Estimates from a network trained on simulations for possibly hypothetical materials:

Task: estimate the ML-DFT (r2SCAN) result for the (20-1) facet of Bi3In5Se12 (space group No. 12).
Answer: estimated band gap at the surface 0.85 eV

Task: estimate the ML-DFT (r2SCAN) result for the (100) facet of beta-AgGaO2.
Answer: estimated band gap at the surface 0.35 eV

Q: What does ML-r2SCAN+rVV10 give for the (10-1) facet of RbSiAsS4 (space group No. 11)?
A: The estimated band gap at the surface is 2.41 eV.

Task: estimate the ML-DFT (r2SCAN) result for the (110) surface of Pb2Co4O9F2 (space group C2/m).
Answer: estimated band gap at the surface 0.39 eV

Q: What does ML-DFT (r2SCAN) give for the (101) facet of MgHg3As16 (space group No. 1)?
A: The estimated band gap at the surface is 0.42 eV.

Q: What does ML-DFT (r2SCAN) give for the (10-11) surface of Sr6GaN5 (space group P63/mcm)?
A: The estimated band gap at the surface is 0.34 eV.

Q: What does ML-DFT (r2SCAN) give for the (110) facet of Li2SnSe3 (space group No. 36)?
A: The estimated band gap at the surface is 1.86 eV.

Task: estimate the ML-DFT (r2SCAN) result for the (010) facet of Ba2Sr6SnGe3 (space group No. 1).
Answer: estimated band gap at the surface 0.25 eV

Q: What does ML-DFT (r2SCAN) give for the (001) surface of Y2S3 (space group I41/amd)?
A: The estimated band gap at the surface is 1.82 eV.

Task: estimate the ML-DFT (r2SCAN) result for the (111) facet of Zn2Ge2AsP3 (space group No. 69).
Answer: estimated band gap at the surface 0.61 eV

Q: What does ML-DFT (r2SCAN) give for the (100) facet of Mg2Si5N8 (space group No. 31)?
A: The estimated band gap at the surface is 2.46 eV.

Task: estimate the ML-r2SCAN+U result for the (110) facet of Sr4Mn2SiSeO12 (space group No. 87).
Answer: estimated band gap at the surface 0.72 eV